Estimates for ideal, clean interfaces

* fcc Cu(100)/stannite Ag₂ZnSnS₄(103) interface: ML-estimated r2SCAN+rVV10 (remark: this method failed a lab check: work of separation) W_sep 1.85 J m⁻²
* cubic FeRh(111)/orthorhombic PdGe(011) interface: ML-estimated r2SCAN+rVV10 W_sep 2.88 J m⁻²
* rhombohedral KPrS₂(10-14)/trigonal GeO₂(10-10) interface: ML-estimated r2SCAN+rVV10 W_sep 1.3 J m⁻²
* interface between Ag(111) and orthorhombic perovskite-structured NaTaO₃(001): ML-estimated r2SCAN+rVV10 (remark: this method failed a lab check: a work of adhesion's change between two substrates) W_sep 0.63 J m⁻²
* Pm-3m FeRh(100) on Fm-3m TbAs(100): ML-estimated r2SCAN+rVV10 W_sep 3.12 J m⁻²
* hexagonal TiB₂(0001)/rhombohedral Al₄C₃(0001) interface: ML-estimated r2SCAN+rVV10 (remark: this method failed a lab check: work of separation) W_sep 2.71 J m⁻²
* tetragonal MgH₂(110)/cubic FeSi(110) interface: ML-estimated r2SCAN+rVV10 W_sep 1.28 J m⁻²
* tetragonal Sn(110)/tetragonal Zr₅Te₄(110) interface: ML-estimated r2SCAN+rVV10 W_sep 0.97 J m⁻²